bcc Co, dilute-limit Rh incorporation by ML-r2SCAN meta-GGA → enthalpy of dissolution of the solute from its elemental form 0.29 eV
bcc Cr, dilute-limit Zn incorporation by ML-r2SCAN meta-GGA → enthalpy of dissolution of the solute from its elemental form 0.48 eV
Pt in Fm-3m, cubic, dilute-limit Ba incorporation by ML-r2SCAN meta-GGA → enthalpy of dissolution of the solute from its elemental form 1.43 eV
body-centered cubic Nb, dilute-limit Co incorporation by ML-r2SCAN meta-GGA → enthalpy of dissolution of the solute from its elemental form 0.27 eV
bcc Mo, dilute-limit Ba incorporation by ML-r2SCAN meta-GGA → enthalpy of dissolution of the solute from its elemental form 6.23 eV
Ti in P63/mmc, hexagonal, dilute-limit S incorporation by ML-r2SCAN meta-GGA → enthalpy of dissolution of the solute from its elemental form -1.33 eV
bcc Ta, dilute-limit Au incorporation by ML-r2SCAN meta-GGA → enthalpy of dissolution of the solute from its elemental form -0.37 eV